Surrogate-model predictions

| Crystal | Theory | Work of separation [J/m²] |
|---|---|---|
| P63/mcm Zr5Si3(10-10) on Pm-3m CoGa(110) | surrogate r²SCAN+rVV10 | 3.7 |
| Ni$_2$B (110)/NiAs (10$\bar{1}$0) interface | surrogate r²SCAN+rVV10 | 3.2 |